# Surrogate-model predictions for materials that may not exist (not calculations)

* amorphous Th47Si40Ta13 oxide: ML-DFT (r2SCAN) (remark: a learned potential made the glass) formation energy per atom (ΔEf) -3.14 eV/atom